Machine-learning estimates for materials that may not exist (not first-principles results)

[ML-r²SCAN] Ca₁₀Mn₆Al₉In₂Ag₃(100) slab (No. 215): E_vac − E_F = 3.18 eV
[ML-r²SCAN with HSE06 band edges] Sc₅Si₃ contact on α-Ga₂O₃(0001) (remark: this method failed a lab check): Φ_Bn = -0.08 eV
[ML-r²SCAN+rVV10 with HSE06 band edges] BaAl₂O₄(0001) [P6₃22] covered by WC(10-10) [P-6m2] (remark: this method failed a lab check): Φ_Bn = 2.56 eV
[ML-HSE06] In₂SnN₂ (No. 194): predicted energy band gap = 0.00 eV
[ML-r²SCAN+rVV10] HfO₂(111) [Fm-3m]/CaGa₂As₂(11-20) [R-3m] (remark: this method failed a lab check): work of separation = 0.78 J m-2
[ML-r²SCAN with HSE06 band edges] TiRu contact on 4H-SiC(0001) (remark: this method failed a lab check): Φ_Bn = 1.34 eV
[ML-r²SCAN+U] GdCu6O8Br (Fm-3m): modulus of rigidity = 56 GPa
[ML-r²SCAN+rVV10 with HSE06 band edges] SrF₂(111) [Fm-3m] on CsPbF₃(100) [Pm-3m]: VBO (SrF₂ − CsPbF₃) = -4.31 eV
[ML-r²SCAN] a-ZrO₂ with a GaMg overlayer, with 4.5 interfacial O atoms per nm² (remark: a learned potential made the glass; this method failed a lab check): EWF = 3.66 eV
[ML-r²SCAN+rVV10] Pt(111) [Fm-3m]/Cu₂CdSnTe₄(001) [I-42m] (remark: this method failed a lab check): work of separation = 1.76 J m-2
[ML-r²SCAN] melt-quenched amorphous Ta-doped ZrO₂ (23 cation % Ta) (remark: a learned potential made the glass): ε(0) = 23.1
[ML-r²SCAN] double perovskite NaPr₂IrO₆(11-1) slab, from the bulk band edges (remark: 4f levels left out): VBM depth below vacuum = 4.03 eV